Note: every value here is a machine-learned estimate of the named method's result; none was calculated or measured. Some random noise has been added.

If ML-predicted HSE06 is used for Mg on Ge's site next to interstitial Fe in zinc-blende SiGe (F-43m, an ordered alloy), the resulting pairing energy for neutral defects (isolated defects minus complex) is about 2.2 eV.
In the case of an overlayer of Ag (111) on WB (112) with 0.75 ML of Zr at the buried interface (remark: this method has passed no lab check, and failed one on pairs that react), the relaxed work of separation (cost per unit area of detaching the film, with the impurity on the more favourable face) from ML-predicted r2SCAN+rVV10 is about 2.8 J/m^2.
For reference, the ML-predicted r2SCAN+rVV10 relaxed interfacial work of separation for Ag (111) on Sr2TiO4 (001) with 1.00 ML of S trapped beneath the film (remark: this method failed a lab check: a work of adhesion's change between two substrates) is 1.06 J/m^2.
The interface segregation energy that ML-predicted r2SCAN assigns to the Mn_i defect in the interfacial region of Co/Ge (110) (remark: an idealized interface) is -3.3 eV.
If you need the binding energy E_b for neutral defects (> 0 is attractive) for the Al_Si–Au_Ge center in zinc-blende Si₀.₅Ge₀.₅ (F4̄3m, ordered alloy phase), ML-predicted HSE06 gives 1.13 eV.
ML-predicted HSE06 | a pair made of an interstitial Ni atom and P replacing N in c-boron nitride | binding energy Eb (neutral pair from neutral constituents, positive means attraction) | 1.48 eV
